This document contains no calculations or measurements, only machine-learned estimates of what each named method would give. Some random noise has been added.

For the ZnBe2V complex in Ge (Fd-3m), the total binding energy (neutral cluster relative to all its separate neutral parts, positive if bound) expected from ML-estimated HSE06 is about 2.3 eV.
The ML-estimated HSE06 result for the binding energy of a complex of the Fe_i defect and one Ta atom in an interstitial position at nearest-neighbour separation in Ge (remark: all defects neutral) is about 1.7 eV.
The ML-estimated HSE06 functional places the pair dissociation energy (energy needed to split the neutral pair into isolated neutral defects) for a single Li interstitial directly beside In occupying one Ge site in germanium at 1.84 eV.
Density functional theory with ML-estimated HSE06 puts the neutral-pair binding energy for the Hf interstitial and In substituting for Si on neighbouring sites in SiGe, ordered as zinc blende (the real alloy is random) at about 1.1 eV.
This section concerns a defect pair in Si (Fd-3m) with an extra Ta atom between lattice sites next to one H atom in an interstitial position, whose binding energy (separated minus paired, all defects neutral) in ML-estimated HSE06 is about 1.7 eV.
For interstitial Cr next to the Cu-on-Si substitution in SiGe, ordered as zinc blende (the real alloy is random), the ML-estimated HSE06 pair binding energy (neutral charge states, negative if unbound) is 2.09 eV.
The ML-estimated HSE06 total association energy (energy released when the vacancy and all dopants come together, all species neutral) for a cluster of two Sn and two In substituted next to a vacancy in Ge is about 3.33 eV.
With exchange and correlation described by ML-estimated HSE06, the pair binding energy for Be substituting for Ge in the first coordination shell of C on the Ge sublattice in SiGe, ordered as zinc blende (the real alloy is random) (remark: all defects neutral) is -0.2 eV.
The vacancy-dopant cluster binding energy (amount by which the neutral cluster lies below all its isolated neutral parts) that ML-estimated HSE06 assigns to a vacancy decorated with one S and two Sb on adjacent substitutional sites in Ge (Fd-3m) is 5.2 eV.
When the vacancy-dopant cluster Se4V in germanium after capturing an interstitial N atom is treated with ML-estimated HSE06, the trap binding energy (last interstitial only, all species neutral, positive if trapped) is 1.0 eV.
If you need the defect-pair binding energy (all species neutral, positive for attraction) for the H_Ge substitutional defect in the first coordination shell of the Zr interstitial in SiGe (F-43m), ML-estimated HSE06 gives about 3.0 eV.
The overall binding energy that ML-estimated HSE06 assigns to a vacancy decorated with one Al and two In on adjacent substitutional sites in Si (remark: all defects neutral) is 4.6 eV.
The interstitial trapping energy that ML-estimated HSE06 assigns to interstitial Hf bound to the SiV cluster in Ge (Fd-3m) (remark: all defects neutral) is about 3.3 eV.
Our ML-estimated HSE06 estimate of the incremental binding energy (separate cluster and interstitial minus the combined complex, all neutral) for the vacancy-centred Te2V cluster in Si with the Cr_i defect attached is about 1.4 eV.
Applied to an interstitial Zn atom added to a vacancy with one Ga on neighbouring lattice sites in Si (Fd-3m), ML-estimated HSE06 gives the capture energy (drop in energy on adding one neutral interstitial to the neutral cluster) as 4.3 eV.
Q: What is the ML-estimated HSE06 pair binding energy for a pair of adjacent defects in SiGe comprising an empty Si lattice site and interstitial N (remark: all defects neutral)? A: 2.4 eV.
